Neural-network predictions for known or invented materials (not first-principles results).

## tetragonal La4FeRh in P4/mcc
ML-DFT (r2SCAN) results
imaginary part of the dielectric constant due to interband transitions at 0.5 eV: 91